Q: What does ML-DFT-r2SCAN give for Ca2SbN3 (space group Cmc21)?
A: The κL (avg., isotopically pure, 300 K, r2SCAN-BTE) is 13.4 W/m·K.

Q: What does ML-r2SCAN+rVV10 give for monolayer antimonene on Ag(111)?
A: The rigid work of separation is 0.90 J/m2.